ML estimates (not calculations)

When Sc4RhIr in C2/c is calculated with ML-DFT (r2SCAN), the absorption cross section per unit volume of a small sphere in water from 400 to 700 nm is 15.5 μm²/μm³.
When Y2CuGe4AuS10 in Pnma is calculated with ML-hybrid DFT (HSE06), the bandgap calculated with spin–orbit coupling (SOC) is 1.92 eV.